Calculated results with some random noise added

According to approximate HSE06, the gallium–vacancy complex (GaHf–VO) in HZO (HfZrO4) (#7) (modeled as an ordered alloy) has a (−/2−) thermodynamic transition level below the conduction band edge of 0.46 eV.

According to approximate HSE06, the carbon–hydrogen complex (C_{N}–H_{i}) in c-boron nitride has a (0/2−) thermodynamic transition level below the conduction band edge of 0.66 eV.